ML estimates for possibly hypothetical materials (not simulated directly):

At the ML model of the study of a defect (r²SCAN+rVV10, against HSE06's band edges) level, a Ru$_{Cu}$ center in Cu$_{2}$InAlTe$_{4}$ (No. 82) (remark: further charges may be stable) shows a ΔE$_{f}$ of the defect at midgap under optimal growth conditions for its formation of 2.50 eV.